# Predictions of a model fitted to DFT for real and hypothetical materials

Calculations on NbSb on amorphous Al2O3 with ML-r2SCAN (remark: a learned potential made the glass) yield a unrelaxed work of separation of 0.32 J/m².
With ML-r2SCAN, we obtain for crystalline Zr$_3$TiC$_4$ on top of a-ZrO$_2$ (remark: a learned potential made the glass) a unrelaxed work of separation of 2.38 J/m².
With ML-r2SCAN, we obtain for crystalline NbHf on top of a-ZrO$_2$ (remark: a learned potential made the glass) a unrelaxed work of separation of 4.10 J/m².
With ML-r2SCAN, we obtain for crystalline MoNb on top of a-Al$_2$O$_3$ (remark: a learned potential made the glass) a unrelaxed work of separation of 2.50 J/m².
Calculations on largely disordered PtTi on top of a-Al$_2$O$_3$ with ML-r2SCAN (remark: a learned potential made the glass) yield a unrelaxed work of separation of 3.52 J/m².
With ML-r2SCAN, we obtain for Ga$_3$Co on top of a-ZrO$_2$ (remark: a learned potential made the glass) a unrelaxed work of separation of 0.77 J/m².
With ML-r2SCAN, we obtain for Bi$_3$Zn on top of a-HfO$_2$, with 2 interfacial O atoms per nm² (remark: a learned potential made the glass) a unrelaxed work of separation of 1.47 J/m².
Calculations on RhSc on amorphous ZrO2 with 4.5 O/nm² between them with ML-r2SCAN (remark: a learned potential made the glass) yield a unrelaxed work of separation of 4.36 J/m².